Estimated by a model fitted to DFT

Compound & Method & Remark & Ideal work of separation [J/m^2] \\
\hline
R-3m Bi2Te3(0001) on Pa-3 RuS2(100) & ML-r2SCAN+rVV10 & - & 0.62 \\
cubic gallium antimonide (110)/monoclinic niobium pentoxide (100) & ML-r2SCAN+rVV10 & - & 0.3 \\
NaCl-type neodymium monotelluride (100)/cubic boron phosphide (100) & ML-r2SCAN+rVV10 & this method failed a lab check: work of separation & 2.06 \\
I-42m Ag2BaGeS4(001) on I4/mmm PbF4(001) & ML-r2SCAN+rVV10 & - & 0.62 \\
tetragonal AgLaOS(001)/cubic germanium telluride (110) & ML-r2SCAN+rVV10 & - & 1.04 \\
face-centered cubic silver(111)/β-Ta$_2$N(0001) & ML-r2SCAN+rVV10 & - & 3.24 \\
monoclinic tantalum diantimonide (20$\bar{1}$)/tetragonal rubidium tetrafluoroaluminate (001) & ML-r2SCAN+rVV10 & this method failed a lab check: work of separation & 0.2 \\
lithium carbonate (001)–lanthanum(001) interface & ML-r2SCAN+rVV10 & this method failed a lab check: a work of adhesion's change between two substrates & 0.43 \\
hexagonal neodymium(0001)/NaCl-type lutetium nitride (100) & ML-r2SCAN+rVV10 & this method failed a lab check: work of separation & 1.61 \\
I4/mcm CuAl2(110) on P42/mnm MoO2(100) & ML-r2SCAN+rVV10 & - & 2.37 \\
cubic ZrIr$_3$(100)/cubic lanthanum tristannide (100) & ML-r2SCAN+rVV10 & - & 3.52 \\
hexagonal Ru$_2$B$_3$(10$\bar{1}$2)/cubic lanthanum monotelluride (100) & ML-r2SCAN+rVV10 & - & 2.45 \\
P4/nmm HfSiS(001) on I-43d Sc4C3(100) & ML-r2SCAN+rVV10 & this method failed a lab check: work of separation & 1.43 \\
P42/mnm MoO2(101) on R-3 MgTiO3(01-12) & ML-r2SCAN+rVV10 & this method failed a lab check: work of separation & 3.07 \\
Pnma TiSi(210) on Ibam Ti6Ge5(110) & ML-r2SCAN+rVV10 & - & 3.01 \\
Fm-3m HoTe(100) on P-3m1 HfS2(0001) & ML-r2SCAN+rVV10 & this method failed a lab check: work of separation & 0.7 \\
hexagonal technetium(10$\bar{1}$0)/tantalum nitride (10$\bar{1}$0) [P$\bar{6}$m2] & ML-r2SCAN+rVV10 & - & 3.06 \\
cubic lanthanum monoselenide (100)/tetragonal CoGa$_3$(100) & ML-r2SCAN+rVV10 & - & 1.76 \\
Fm-3m Ca(110) on P6/mmm YSi2(10-10) & ML-r2SCAN+rVV10 & - & 1.68 \\
rhombohedral PdCoO$_2$(01$\bar{1}$2)/ilmenite-type calcium stannate (01$\bar{1}$2) & ML-r2SCAN+rVV10 & this method failed a lab check: work of separation & 1.39 \\
hexagonal ruthenium(0001)/trigonal BaMg$_2$Bi$_2$(10$\bar{1}$1) & ML-r2SCAN+rVV10 & this method failed a lab check: work of separation & 1.91 \\
L12 HfIr$_3$(100)/cubic zirconia(110) & ML-r2SCAN+rVV10 & this method failed a lab check: work of separation & 2.26 \\
tetragonal PaAs$_2$(001)/orthorhombic barium metasilicate (001) & ML-r2SCAN+rVV10 & this method failed a lab check: work of separation & 0.6 \\
cubic tantalum nitride (100)/cubic germanium telluride (110) & ML-r2SCAN+rVV10 & this method failed a lab check: work of separation & 1.31 \\
bcc lithium(100)/hexagonal ZrNi$_3$(10$\bar{1}$0) & ML-r2SCAN+rVV10 & - & 2.16 \\
tetragonal titanium hydride (101)/tetragonal Nb$_5$Se$_4$(110) & ML-r2SCAN+rVV10 & - & 1.32 \\
cubic cobalt disilicide (111)/delafossite PtCoO$_2$(0001) & ML-r2SCAN+rVV10 & - & 5.58 \\
D03 triiron silicide (100)/α-Pt$_2$Si(100) & ML-r2SCAN+rVV10 & - & 3.9 \\
hexagonal zirconium(10$\bar{1}$1)/tetragonal TaMoN(001) & ML-r2SCAN+rVV10 & - & 3.39 \\
hexagonal YGa$_2$(10$\bar{1}$1)/orthorhombic calcium zirconate (001) & ML-r2SCAN+rVV10 & this method failed a lab check: work of separation & 1.35 \\
rock-salt terbium arsenide (100)/half-Heusler LiAlGe(110) & ML-r2SCAN+rVV10 & this method failed a lab check: work of separation & 1.11 \\
hexagonal nickel antimonide (10$\bar{1}$0)/orthorhombic zinc silicon nitride (120) & ML-r2SCAN+rVV10 & this method failed a lab check: work of separation & 1.28 \\